Properties predicted by machine learning for possibly hypothetical materials (not first-principles results):

Sc2PtO4(CO3) (space group P-1) | ML-r2SCAN | frequency of the strongest IR mode: 1416 cm^-1
CuEr₃SiS₇ (space group P6₃) | ML-r2SCAN | frequency of the strongest IR mode: 348 cm^-1
GaInCdNa₂BaF₁₂ (space group P1) | ML-r2SCAN | frequency of the strongest IR mode: 413 cm^-1
GaF3 (space group R-3c) | ML-r2SCAN | frequency of the strongest IR mode: 552 cm^-1
discandium trisulfide (Sc₂S₃) (space group Imm2) | ML-r²SCAN+rVV10 and r²SCAN | frequency of the strongest IR mode: 260 cm^-1
IrAgS₂ (space group R3̄m) | ML-r2SCAN | frequency of the strongest IR mode: 302 cm^-1
Mg2SnPdO2F6 (space group P21) | ML-r²SCAN and PBEsol+U | frequency of the strongest IR mode: 534 cm^-1
KNdSiPtO₅ (space group P1̄) | ML-r2SCAN | frequency of the strongest IR mode: 975 cm^-1
SnCd₂GeP₄ (space group I4̄) | ML-r2SCAN | frequency of the strongest IR mode: 332 cm^-1
MgSb₂Ru₂Au₄O₁₆ (space group Pnma) | ML-r2SCAN | frequency of the strongest IR mode: 624 cm^-1
Bi₂Te₂S (space group P2₁/m) | ML-r²SCAN+rVV10 and r²SCAN | frequency of the strongest IR mode: 90 cm^-1
AlAcBa₂S₅ (space group Cmc2₁) | ML-r²SCAN+rVV10 and r²SCAN | frequency of the strongest IR mode: 282 cm^-1
LaIrOS2 (space group Pm) | ML-r2SCAN | frequency of the strongest IR mode: 354 cm^-1
Tl2MnAs2S5 (space group Cmce) | ML-r²SCAN+rVV10 and r²SCAN | frequency of the strongest IR mode: 271 cm^-1
CdCu₂SiTe₂Se₂ (space group C2) | ML-r2SCAN | frequency of the strongest IR mode: 379 cm^-1
Na6AlBiO4 (space group P21/c) | ML-r2SCAN | frequency of the strongest IR mode: 763 cm^-1